Machine-learning estimates for possibly hypothetical materials:

Co4 Mg2 Nb3 Te9 (space group P21/m); ML-r²SCAN+rVV10; states at the Fermi level: 0.210 per eV per atom
Ca3 Ni2 Si3 (space group Cmcm); ML-r²SCAN; states at the Fermi level: 0.589 per eV per atom
B6 Co21 Sc2 (space group Fm-3m); ML-r²SCAN; states at the Fermi level: 0.82 per eV per atom
Y8CoGe2 (space group C2/m); ML-r²SCAN; states at the Fermi level: 0.669 per eV per atom
Ni3AuZn2 (space group Cmmm); ML-r²SCAN; states at the Fermi level: 0.481 per eV per atom
Pt1 Sn3 Zn12 (space group Pmmm); ML-r²SCAN; states at the Fermi level: 0.299 per eV per atom
Ga1 In1 La1 Ni2 (space group I-4m2); ML-r²SCAN; states at the Fermi level: 0.74 per eV per atom
Ag1 Au1 Ba1 Cd2 (space group I4mm); ML-r²SCAN; states at the Fermi level: 0.453 per eV per atom
B1 Cu1 Pt3 (space group C2/m); ML-r²SCAN; states at the Fermi level: 0.337 per eV per atom
Ga2 Li3 Ru3 W1 (space group P-62m); ML-r²SCAN; states at the Fermi level: 0.459 per eV per atom
Ag2Au8Al3 (space group Cmmm); ML-r²SCAN; states at the Fermi level: 0.294 per eV per atom
La1 Zn4 Zr3 (space group P4/mmm); ML-r²SCAN; states at the Fermi level: 0.543 per eV per atom